Output of a DFT surrogate for possibly hypothetical materials (not simulated directly):

## amorphous SrO-doped SiO2 (15 mol% SrO)
an ML model of a learned potential results
mass per unit volume: 2.6 g/cc

## amorphous C75B18Ga7 (mass density 2.551 g cm⁻³)
ML-r2SCAN+rVV10 results
remark: a learned potential made the glass
formation energy: 0.5 eV/atom

## SnBaS3 [Pnma], Nb replacing Sn
ML-DFT-HSE06 results
remark: further charges may be stable
acceptor ionization energy (0/-): 1.6 eV

## amorphous TiO2-ZnO (49 mol% ZnO, balance TiO2)
ML-r2SCAN+rVV10 results
remark: a learned potential made the glass
formation energy: -2.6 eV/atom

## NiSrH6 [R-3m]
ML-DFT-r2SCAN results
m_h: 0.7 m₀

## Bi2Se3O10(11-1) on In2O3(110)
ML-r2SCAN+rVV10 results
remark: this method failed a lab check
work of separation: 1.0 J m-2

## TlTaF6 [P43]
ML-DFT-r2SCAN results
modulus of rigidity (G): 7 GPa

## Ti(0001) on a V-terminated V2AlC(0001) substrate
ML-r2SCAN+rVV10 results
remark: this method failed a lab check
work of separation: 4.9 J m-2

## wurtz-stannite FeCu2SiS4, K replacing Cu
ML-r2SCAN+rVV10 with HSE06 band edges results
remark: further charges may be stable
acceptor ionization energy (0/-): 2.2 eV

## NaTi2(PO4)3 [R-3c]
ML-DFT-r2SCAN results
electron effective mass m*: 13 m₀

## BeWO3 [P6322]
ML-PBEsol+U results
ε_s: 14

## amorphous Ge26As17Te43S14
ML-DFT-r2SCAN results
remark: a learned potential made the glass
static dielectric constant: 19

## Zr4RhGe [I422]
ML-DFT-r2SCAN results
intraband plasma frequency: 2.8 eV

## Tb4Zr2Ru3 [P3m1]
ML-DFT-r2SCAN results
modulus of rigidity (G): 31 GPa

## Ag(001) on Ti-ended CaTiO3(010) (orthorhombic perovskite structure)
ML-r2SCAN+rVV10 with HSE06 band edges results
n-type barrier height: 0.3 eV

## monolayer antimonene on CuZn(110)
ML-r2SCAN+rVV10 results
unrelaxed work of separation W_sep: 0.9 J m-2